Learned estimates of DFT results (not first-principles results)

Al₂BaO₄ (space group I-42m); ML-r²SCAN; isotopically pure average lattice thermal conductivity at 300 K (r2SCAN, BTE): 3 W/mK
As₂C₇PRu₁₇Sn₇ (space group Fm-3m); ML-r²SCAN; bare plasma frequency ωpl: 2.7 eV
C₃₀H₃₈S₁₂(1 0 0) slab (space group P-1); ML-r²SCAN+rVV10; ionization energy: 4.2 eV
LiOsZn6 (space group P4/mmm), (102) surface; ML-r²SCAN; electron work function: 4.1 eV
Y2Zn2O5 (space group Fdd2), (021) surface; ML-r²SCAN+U+rVV10; ionization energy: 5.5 eV
Ag₃CPr₅(10-12) slab (space group P6₃/mcm); ML-r²SCAN; surface energy: 0.9 J/m²
Br₄Li₂Mg(1 3 0) slab (space group Cmmm); ML-r²SCAN+D4; ionization energy: 7.1 eV
BaNa₂O₇Pu₂(1 1 0) slab (space group I4/mmm), from the bulk band edges; ML-r²SCAN; ionization energy: 4.9 eV
CF₃Sc₃ (space group R-3); ML-HSE; predicted band gap: 0.0 eV
Mg(AsO₃)₂·2H₂O (space group P2₁/c); ML-HSE; optical dielectric constant: 2.6
Cd₃In₂Te₆(10-14) slab (space group R3); ML-r²SCAN+rVV10; surface energy: 0.4 J/m²
Pd (space group P6₃/mmc), isolated Co impurity; ML-r²SCAN; ΔH_sol (elemental solute reference): -0.2 eV
Au₉Ba₄Ge₁₂Y₂Zn₃ (space group P-4m2); ML-r²SCAN; predicted band gap: 0.0 eV
ordered ZnTe₀.₂Se₀.₈(1 0 0) slab (space group I-4m2), from the bulk band edges; ML-r²SCAN+rVV10; ionization energy: 5.6 eV
I4₁/amd YSi₂ (001)/P2₁/m In₆S₇ (100) stack; ML-r²SCAN+rVV10 with HSE06 band edges (remark: this method failed a lab check); n-type SBH: 0.3 eV
O₇V₂Zn₂ (space group P2₁/c), neutral Va_{O} center, O-rich; ML-r²SCAN+U; ΔEf: 3.9 eV